Surrogate-model predictions

ML-estimated HSE06 run on rutile SnO2, lithium at a tin site next to scandium in place of one tin atom finished: binding energy at E_F = mid-gap = 0.55 eV
ML-predicted HSE06 run on bixbyite In2O3 (Ia-3), As_In-As_O complex finished: binding energy when E_F lies at the conduction band's bottom = 1.48 eV